compound; symmetry; case; method; remark; result
amorphous Sr28Si28Al22Ta22 oxide; -; -; ML-r²SCAN; a learned potential made the glass; predicted energy gap including band tails 4.15 eV
Sr2RhSbO6; P21/c; (010) surface; ML-r²SCAN; -; ionization potential 5.26 eV
C3H7N3O5; C2/c; (001) surface plane, from the bulk band edges; ML-HSE06; -; ionization potential 7.52 eV
Mg-doped Ta at 400 K; -; -; ML-r²SCAN; -; Gibbs energy of GB segregation -0.64 eV
amorphous Se37Al34Y29 oxide; -; -; ML-r²SCAN; a learned potential made the glass; predicted energy gap including band tails 3.55 eV
KGdW2O8; C2/c; -; ML-r²SCAN; -; electronic contribution to the dielectric constant from r2SCAN 4.10
Hf2Ta6Cd4O23; Pmmn; -; ML-r2SCAN, quasi-harmonic to first order; -; average linear CTE at 300 K (r2SCAN) 5.1 ppm/K
KCu2; Imma; -; ML-r²SCAN; -; plasma energy ħω_p (r2SCAN) 4.21 eV